Compound & Theory & Remark & Electron barrier from the first layer into the second [eV] \\
\hline
GaAs₀.₄₃₇₅P₀.₀₆₂₅Sb₀.₅/CdTe₁₋ₓSeₓ (x = 0.0625) on a (001) GaAs₀.₀₆₂₅Sb₀.₉₃₇₅ substrate & ML-HSE06 + SOC & this method failed a lab check & 0.40 \\